Machine-learning estimates, not calculations

Compound; Functional; Remark; Work of separation [J m⁻²]
hexagonal Pt2B (0001) grown on cubic germanium (100); ML-predicted r²SCAN+rVV10; this method failed a lab check: work of separation; 2.73
cubic TiRu (111) grown on trigonal silicon ditelluride (01-11); ML-predicted r²SCAN+rVV10; -; 3.68
monoclinic calcium titanium silicate (100) grown on tetragonal Na2HgO2 (001); ML-predicted r²SCAN+rVV10; -; 0.5
trigonal hafnium ditelluride (0001) grown on hexagonal tantalum diboride (10-12); ML-predicted r²SCAN+rVV10; -; 1.16
rhombohedral PdCoO2 (01-15) grown on body-centered cubic tungsten (110); ML-predicted r²SCAN+rVV10; -; 3.68
C11b TaNi2 (001) grown on cubic scandium trialuminide (110); ML-predicted r²SCAN+rVV10; -; 3.9
La(111) on LaOCl(001) (matlockite structure); ML-predicted r²SCAN+rVV10; this method failed a lab check: a work of adhesion's change between two substrates; 0.63
rhombohedral trinickel diselenide (01-12) grown on fcc copper (110); ML-predicted r²SCAN+rVV10; -; 1.36
hexagonal ruthenium (10-11) grown on monoclinic SrGa4O7 (100); ML-predicted r²SCAN+rVV10; this method failed a lab check: work of separation; 2.54
indium monoselenide (0001) (P6_3/mmc) grown on rhombohedral RbErS2 (0001); ML-predicted r²SCAN+rVV10; -; 0.25
cubic zinc telluride (110) grown on cubic xenon (110); ML-predicted r²SCAN+rVV10; -; 0.19
Pnma GeSe(100) on Pnma Sb2Se3(100); ML-predicted r²SCAN+rVV10; -; 0.27